Approximate values from a learned model

Task: estimate the ML-r2SCAN result for Be2LaN2 in I4/mcm.
Answer: estimated band gap 0.00 eV

Q: What does ML-r2SCAN give for BBeMgN in P-3m1?
A: The energy of formation is -0.71 eV/atom.

Q: What does ML-r2SCAN give for AgAu11In4Ir20Si4 in P2/m?
A: The shear modulus is 62 GPa.

Q: What does ML-RPBE give for Hf2IrPd(131) in Cmcm?
A: The adsorption energy of N by RPBE is -1.40 eV.

Task: estimate the ML model of a learned potential result for a-Ga5Ge11Si9As29Te46 (at.%).
Answer: density 4.92 g/cm³

Task: estimate the ML-r2SCAN result for the (010) surface of TaVSiAs2PW2 in Pmn21.
Answer: work function 4.84 eV

Q: What does ML-r2SCAN+rVV10 give for AlGaAs2 (100) [zincblende (110)] covered by KMgF3 (100), lattice match 4 (remark: this method failed a lab check)?
A: The work of separation is 0.48 J/m².

Q: What does ML-r2SCAN give for Bi2CaTeV in C2/m (remark: without LO-TO splitting)?
A: The top optical phonon is 221 cm-1.